Properties predicted by machine learning for real and hypothetical materials (not first-principles results).

Calculations on the v_W⁰ defect in ScWOs (space group No. 63) (tungsten chemical potential at its upper limit) with ML-DFT (r2SCAN) yield a defect formation enthalpy ΔHf of 2.81 eV. With ML-r²SCAN+rVV10, we obtain for amorphous Ag62Ge38 oxide (remark: a learned potential made the glass) a ρ of 6.24 g cm⁻³. With ML-DFT (r2SCAN), we obtain for TiWP4 (space group No. 8) a bulk modulus B of 165 GPa. With ML-r²SCAN+rVV10, we obtain for a-Se75Ge14As11 (remark: a learned potential made the glass) an elastic modulus of 13.1 GPa.